Machine-learning estimates, not calculations

Compound & Theory & Remark & Work of separation [J/m²] \\
\hline
P42/mnm RuO2(110) on P4/mmm CuAu(001) & ML-r2SCAN+rVV10 & - & 2.48 \\
Pm-3m Ni3Si(100) on R-3c ZnCO3(10-14) & ML-r2SCAN+rVV10 & this method failed a lab check: work of separation & 0.93 \\